Crystal & Space group & System & Functional & Remark & Result \\
\hline
KZn4AsP2 & R-3m & - & ML-r2SCAN & - & shear modulus μ 29.9 GPa \\
LiCd2AlS4 & P42nm & sulfur monovacancy (V_S), in the growth that favours it most & ML-r²SCAN+rVV10 with HSE06 band edges & further charges may be stable & E_form (E_F at midgap) 1.52 eV \\
TiNiRuRh & Pmmm & - & ML-r2SCAN & - & predicted energy gap 0.00 eV \\
simmonsite Na2LiAlF6 & - & - & ML-HSE06 & - & predicted energy gap 10.16 eV \\
a-Al0.9Sn0.1O1.55 in contact with monolayer MoS2 & - & - & ML-r²SCAN with hybrid band edges & a learned potential made the glass; this method failed a lab check & CBO (insulator − the semiconductor) 1.28 eV \\
Na3H3Se2SO12 & P31c & - & ML-r2SCAN & - & valence-band hole effective mass 18.2 m_0 \\
crystalline HfNbC2/a-ZrO2 stack & - & - & ML-r2SCAN & a learned potential made the glass & unrelaxed work of separation 2.04 J m⁻² \\
YAs3O9 & P3 & at 300 K & ML-r2SCAN & - & isotope-pure lattice thermal conductivity (LTC) 1.66 W/(m·K) \\
amorphous Ge36Te33Se31 & - & - & ML-r²SCAN with HSE06's shift & a learned potential made the glass; this method failed a lab check & predicted Tauc gap energy E_T 0.76 eV \\
Al0.8125Ga0.1875P/GaAs0.375P0.625 on GaAs(001) & - & - & ML-HSE06 with spin–orbit coupling & this method failed a lab check & VBO (first layer − the second layer) -0.62 eV \\
cadmium(II) fluoride & P42/mnm & cadmium self-interstitial (Cd_i) & ML-DD-RSH-CAM & further charges may be stable & E(+/0) - E_VBM 7.11 eV \\
La2PdGeSi2 & Pmm2 & - & ML-r2SCAN & - & ρ(300 K) 56 μΩ cm \\
TiTa4S10 & P-1 & - & ML-r2SCAN & - & bulk modulus 36.3 GPa \\
LaCa2As2 & P-3m1 & - & ML-r2SCAN & - & bulk modulus 47.3 GPa \\
CuZn (110)/monolayer GaS contact & - & - & ML-r²SCAN+rVV10 & - & unrelaxed work of separation W_sep 0.30 J m⁻² \\
Y7Si6Ni14Ag2 & Pm & - & ML-r2SCAN & - & shear modulus μ 55 GPa \\